## zinc oxysulphate (space group P21/m), Cu_Zn defect
ML-hybrid DFT (HSE06) results
remark: further charges may be stable
(0/-) thermodynamic transition level above the valence band edge: 3.7 eV